Approximate values from a learned model for materials that may not exist:

With ML-r2SCAN, we obtain for Ag2 La5 Pt2 (space group #64) a product of resistivity and electron mean free path along the least favourable axis of 31.3 ×10⁻¹⁶ Ω m².
Calculations on Al4 Ca1 Co2 O14 Sr4 Y1 (space group #12) with ML-r²SCAN+U yield a stiffness coefficient c33 of 208 GPa.
Calculations on ZrTi2N3 (space group Immm) with ML-r2SCAN yield an energy width ΔE of the hyperbolic window of 0.000 eV.
Calculations on Ga1 In1 Sn1 (space group #69) with ML-r2SCAN yield an optical absorption per unit volume of a small spherical particle in water between 700 and 1350 nm of 1.00 μm²/μm³.
With ML-r²SCAN shifted to the HSE06 gap, we obtain for Li1 S4 Sn2 (space group #14) a threshold energy for direct absorption of 1 per micrometer of 2.30 eV.
With ML-r²SCAN+rVV10, we obtain for As1 Cs3 Te3 (space group #12) (absolute temperature 300 K) a CV per unit volume of 0.96 MJ/(m³ K).
With ML-HSE06 with spin–orbit coupling, we obtain for the interface of GaAs1−xSbx (x = 0.625) with AlAs1−xSbx (x = 0.6875) on a (001) In0.125Al0.875Sb substrate an estimated Eg(GaAs0.375Sb0.625) of 0.190 eV.
Calculations on As1 Mn1 Te2 Zr4 (space group #111) with ML-r²SCAN+rVV10 yield a vl of 4.73 km/s.
With ML-r2SCAN, we obtain for Rh2AgB2 (space group P-4m2) a spectral reflectance R(λ) at 550 nm of 46.3 %.
Calculations on amorphous In45B39Bi16 oxide with ML-r²SCAN with HSE06's shift (remark: a learned potential made the glass; this method failed a lab check) yield an index of refraction at 633 nm of 1.965.
With ML-r2SCAN, we obtain for Au2 Ca8 Cu1 (space group #8) an estimated electronic band gap Eg with SOC included of 0.00 eV.
Calculations on Ga4 Hf5 (space group #62) with ML-r2SCAN yield a density of states at the Fermi energy of 0.593 per eV per atom.